A fitted model's guesses for known or invented materials (not simulated directly)

ML-r²SCAN+rVV10 and r²SCAN run on strontium tin sulfide Sr2SnS4 (space group P2_1/c, #14) finished: electron polaron mass = 0.53 m_e
ML-DFT-r2SCAN run on Cu2CdGeSe2S2 (space group Pmn2_1, #31) finished: electron polaron mass = 0.104 m_e
ML-DFT-r2SCAN run on AgGaOS (space group P2_1/c, #14) finished: electron polaron mass = 0.323 m_e
ML-DFT-r2SCAN run on gadolinium orthotantalate (space group C2/c, #15) finished: electron polaron mass = 4.4 m_e
ML-DFT-r2SCAN run on Ba3Sc2O5F2 (space group I4/mmm) finished: electron polaron mass = 1.54 m_e
ML-DFT-r2SCAN run on Na4ZnBi2W2Se9O3 (space group R-3m, #166) finished: electron polaron mass = 1.17 m_e
ML-r²SCAN+rVV10 and r²SCAN run on Cd3Se2O (space group Cc, #9) finished: electron polaron mass = 0.088 m_e
ML-DFT-r2SCAN run on Rb3Mg2Zn3In6Si2P13 (space group C222, #21) finished: electron polaron mass = 0.242 m_e
ML-DFT-r2SCAN run on Ga(OH)3 (space group P6_3/m, #176) finished: electron polaron mass = 0.60 m_e
ML-DFT-r2SCAN run on LiRa3SbO6 (space group R-3c, #167) finished: electron polaron mass = 0.60 m_e
ML-r²SCAN+rVV10 and r²SCAN run on LiKS (space group P-43m) finished: electron polaron mass = 0.51 m_e
ML-DFT-r2SCAN run on GdSc(AsO4)2 (space group I-4m2) finished: electron polaron mass = 0.89 m_e